Q: What does ML-r2SCAN+U give for Mn5Zn6Te6O26 (#1)?
A: The magnetization M is 0.027 Bohr magnetons per atom.

Q: What does ML-r2SCAN+U give for Li3Mg2Ni2RuO8 (#35)?
A: The magnetization M is 0.001 Bohr magnetons per atom.

Task: estimate the ML-DFT (r2SCAN) result for Nd3Y17Cd12 (#60) (remark: 4f moments left out).
Answer: magnetization M 0.002 Bohr magnetons per atom

Task: estimate the ML-HSEsol result for YBi15O24 (#6).
Answer: magnetization M 0.000 Bohr magnetons per atom